Calculated results with some random noise added

zinc-blende GaAs, Mg occupying one Ga site next to Zn occupying one Ga site
functional: approximate HSE06
pair binding energy at total charge -2: -0.39 eV

fluorite CaF2, Ca vacancy paired with interstitial F
functional: approximate HSE06
remark: the host may rearrange around v_Ca–F_i(+1)
transition level above valence band (+1/0): 1.24 eV

monoclinic ZrO2, Ta_Zr-V_Zr complex
functional: approximate HSE06
remark: v_Zr can rearrange into a lower defect
complex binding energy, Ta_Zr(+1) + v_Zr(-4) → Ta_Zr–v_Zr(-3): 1.1 eV

β-Si3N4 (P63/m), Ti replacing a Si atom beside a C_N substitution
functional: approximate HSE06
thermodynamic charge transition level (0/-1) from the valence band: 2.06 eV

theta-Al2O3, N at an O site paired with a missing O atom
functional: approximate HSE06
equilibrium binding energy at the conduction band's bottom: 0.15 eV

monoclinic HfO2 (P21/c), Mg_Hf-Sn_Hf complex
functional: approximate HSE06
neutral binding energy: 0.31 eV

4H-SiC (P63mc), single Be atom replacing Si and an extra H atom between lattice sites side by side
functional: approximate HSE06
binding energy of the neutral pair: 3.86 eV

beta-Ga2O3 (C2/m), first-neighbour pair formed by one Zr atom in place of a host Ga atom and Zr substituting for Ga
functional: approximate HSE06
binding energy of the +2 complex: 0.28 eV

HfZrO4, Co_i in charge state 0, ordered ferroelectric, unpaired electrons: 1
functional: approximate r2SCAN
migration barrier (along [1 0 0]): 1.84 eV

α-quartz SiO2, Al in place of one Si atom paired with Mg on the Si site
functional: approximate HSE06
remark: the host may rearrange around Al_Si–Mg_Si(0); the host may rearrange around Mg_Si(0)
binding energy associated with Al_Si(0) + Mg_Si(0) → Al_Si–Mg_Si(0): 2.12 eV

wurtzite GaN, B atom occupying a Ga site next to a F_i interstitial
functional: approximate HSE06
remark: B_Ga–F_i can rearrange into a lower defect
transition level above valence band (0/-1): 1.86 eV

zinc-blende BAs, nearest-neighbour pair of the As_B substitutional defect and As at a site normally held by B
functional: approximate HSE06
E(+3/+2) − E_VBM: 0.72 eV

bixbyite Y2O3, Ca on interstitial sites, q = +2
functional: approximate r2SCAN
migration energy (in all three dimensions): 1.37 eV

tetragonal rutile SnO2, nearest-neighbor pair of a Nb atom occupying a Sn site and an Al_Sn substitution
functional: approximate HSE06
transition level below conduction band (+1/0): 2.79 eV

LiTaO3 (R3c), S_i with charge -2, rhombohedral
functional: approximate r2SCAN
remark: In r2SCAN a form with the displaced host atom further from the guest, or the host further rearranged, lies up to 0.3 eV below the lowest compact form; The lowest form's or the saddle's largest moves, in the smaller cell and then in HSE06, add up to over 0.8 Å, so HSE06's value is less sure
migration enthalpy (along [1 -1 -1]): 0.7 eV

In2O3 (Ia-3), B hopping via vacancies, bixbyite, on In's site, paired with a vacancy of In, charge -3
functional: approximate r2SCAN
diffusion barrier (in all three dimensions): 2.35 eV

hexagonal La2O3 (P-3m1), complex of one O atom in an interstitial position and the Ge-on-La substitution at nearest-neighbour separation
functional: approximate HSE06
remark: the host may rearrange around O_i(+2)
fixed-charge binding energy (q = +3): 0.25 eV

SiGe, ordered as zinc blende (the real alloy is random), germanium vacancy next to a vacant silicon site
functional: approximate HSE06
remark: v_Ge–v_Si can rearrange into a lower defect; v_Ge(-3) can rearrange into a lower defect
pair binding energy for a Fermi level at the conduction band's bottom: 1.49 eV

wurtzite AlN (P63mc), Si on Al's site next to Zn on Al's site
functional: approximate HSE06
binding energy (positive if they attract) (Si_Al(+1) + Zn_Al(-1) → Si_Al–Zn_Al(0)): 0.41 eV

WSe2 (P63/mmc), interstitial Ti atoms, q = +1, bulk 2H, unpaired electrons: 3
functional: approximate r2SCAN
hopping barrier for long-range diffusion (within the (0 0 1) plane): 0.94 eV

MgO (Fm-3m), B substituting for Mg adjacent to F occupying one O site
functional: approximate HSE06
remark: B_Mg–F_O can rearrange into a lower defect
binding energy (positive if they attract) (between neutral defects): 2.02 eV

InGaZnO4 (P2/m), Li on Zn's site next to N on O's site, an ordered alloy
functional: approximate HSE06
binding energy (positive if they attract) (Li_Zn(-1) + N_O(-1) → Li_Zn–N_O(-2)): -0.44 eV

zircon, ZrSiO4, C_O–V_O pair in the -2 charge state
functional: approximate HSE06
kinetic barrier to long-range diffusion (in all three dimensions): 3.65 eV

rutile TiO2, Mg_Ti-V_O complex
functional: approximate HSE06
remark: sensitive to the host's soft mode
binding energy (positive if they attract) (between neutral defects): 5.78 eV